C3Cs2O9Sr2 (Cm, No. 8) by ML-r2SCAN → largest longitudinal d 1 pC/N
Mg2N3Sb (Cmc21, No. 36) by ML-r2SCAN → largest longitudinal d 12 pC/N